Estimated by a model fitted to DFT

MgCu2-type HfMo2(100) deposited on zinc-blende boron nitride (110) by ML-estimated r2SCAN+rVV10 (remark: this method failed a lab check: work of separation) → work of separation W_sep 2.68 J m-2
body-centered cubic vanadium(110) deposited on orthorhombic potassium peroxide (010) by ML-estimated r2SCAN+rVV10 (remark: this method failed a lab check: work of separation) → work of separation W_sep 0.51 J m-2
I4/mmm TiAl3(001) on P63/mmc Cd(0001) by ML-estimated r2SCAN+rVV10 → work of separation W_sep 2.06 J m-2
orthorhombic Ba2ZnSb2(010) deposited on cubic carbon(110) by ML-estimated r2SCAN+rVV10 → work of separation W_sep 1.43 J m-2
Fd-3m LiGa(100) on Pnma BiF3(010) by ML-estimated r2SCAN+rVV10 (remark: this method failed a lab check: work of separation) → work of separation W_sep 0.99 J m-2
tetragonal molybdenum dioxide (101) deposited on MgCu2-type HfMo2(110) by ML-estimated r2SCAN+rVV10 → work of separation W_sep 4.1 J m-2
rhombohedral cesium dichloroiodide (10-11) deposited on gallium selenide (0001) (P63/mmc) by ML-estimated r2SCAN+rVV10 → work of separation W_sep 0.21 J m-2
cubic HoTl(111) deposited on hexagonal scandium diboride (10-11) by ML-estimated r2SCAN+rVV10 → work of separation W_sep 2.31 J m-2
rhombohedral antimony telluride (0001) deposited on cubic magnesium silicide (111) by ML-estimated r2SCAN+rVV10 → work of separation W_sep 0.7 J m-2
NaCl-type indium monotelluride (100) deposited on hexagonal holmium(10-11) by ML-estimated r2SCAN+rVV10 → work of separation W_sep 2.11 J m-2
B2 TbZn(100) deposited on cubic potassium magnesium fluoride (100) by ML-estimated r2SCAN+rVV10 (remark: this method failed a lab check: work of separation) → work of separation W_sep 0.9 J m-2
cubic praseodymium dihydride (110) deposited on orthorhombic AlGaN2(010) [wurtzite (10-10)] by ML-estimated r2SCAN+rVV10 (remark: this method failed a lab check: work of separation) → work of separation W_sep 1.66 J m-2
monoclinic Ni5Ge3(110) deposited on monoclinic gallium oxide (100) by ML-estimated r2SCAN+rVV10 (remark: this method failed a lab check: work of separation) → work of separation W_sep 0.9 J m-2
Fm-3m LaS(100) on P63/mmc Er(10-10) by ML-estimated r2SCAN+rVV10 → work of separation W_sep 1.34 J m-2
hexagonal cobalt(10-11) deposited on orthorhombic Cu2SnTe3(010) by ML-estimated r2SCAN+rVV10 → work of separation W_sep 1.78 J m-2
hexagonal PtSb(10-11) deposited on rock-salt niobium nitride (100) by ML-estimated r2SCAN+rVV10 → work of separation W_sep 1.73 J m-2
I4/mcm Ta2Si(112) on P63/mmc Co(10-11) by ML-estimated r2SCAN+rVV10 → work of separation W_sep 4.53 J m-2
Cd(0001) on TaN-ended TaN(11−21) (ε-TaN structure) by ML-estimated r2SCAN+rVV10 (remark: this method has passed no lab check, and failed one on pairs that react) → work of separation W_sep 1.71 J m-2
Pnma Ir2Si(001) on I-4 Cu2ZnSnS4(001) by ML-estimated r2SCAN+rVV10 (remark: this method failed a lab check: work of separation) → work of separation W_sep 1.94 J m-2
P63/mmc Cr2AlC(10-10) on I-42m Cu2ZnGeSe4(101) by ML-estimated r2SCAN+rVV10 (remark: this method failed a lab check: work of separation) → work of separation W_sep 1.54 J m-2
tetragonal CuMnAs(001) deposited on cubic dititanium carbide (100) by ML-estimated r2SCAN+rVV10 → work of separation W_sep 3.14 J m-2
tetragonal tantalum dioxide (110) deposited on cubic ScPt(110) by ML-estimated r2SCAN+rVV10 → work of separation W_sep 1.9 J m-2
hexagonal tantalum diboride (10-12) deposited on orthorhombic BaAu2P4(001) by ML-estimated r2SCAN+rVV10 (remark: this method failed a lab check: work of separation) → work of separation W_sep 3.07 J m-2
cubic MgAg(100) deposited on orthorhombic dinickel silicide (100) by ML-estimated r2SCAN+rVV10 → work of separation W_sep 3.01 J m-2
CuZn(110)/lithium niobate (11−20) interface by ML-estimated r2SCAN+rVV10 (remark: this method failed a lab check: a work of adhesion's change between two substrates) → work of separation W_sep 0.74 J m-2
I4/m Ta4N5(100) on P63/mmc ScTe(10-10) by ML-estimated r2SCAN+rVV10 → work of separation W_sep 1.62 J m-2
tetragonal niobium phosphide (001) deposited on CsCl-type VTc(100) by ML-estimated r2SCAN+rVV10 → work of separation W_sep 4.59 J m-2
tetragonal Nb3B2(100) deposited on monoclinic Ni3Sn4(001) by ML-estimated r2SCAN+rVV10 → work of separation W_sep 3.71 J m-2
P21/m MoTe2(001) on P-62m Pd2Si(10-10) by ML-estimated r2SCAN+rVV10 → work of separation W_sep 1.38 J m-2
tetragonal niobium phosphide (001) deposited on body-centered cubic lithium(110) by ML-estimated r2SCAN+rVV10 → work of separation W_sep 2.14 J m-2
orthorhombic Ta5B6(010) deposited on orthorhombic Cd2GeAs4(001) by ML-estimated r2SCAN+rVV10 (remark: this method failed a lab check: work of separation) → work of separation W_sep 2.02 J m-2
Fm-3m Cu(110) on Fddd TiGe2(111) by ML-estimated r2SCAN+rVV10 → work of separation W_sep 2.65 J m-2